Estimated by a model fitted to DFT

{"formula": "bcc Nb(111) deposited on orthorhombic BaI2(001)", "xc": "surrogate r2SCAN+rVV10", "remark": "this method failed a lab check: work of separation", "work of separation [J/m²]": 0.92}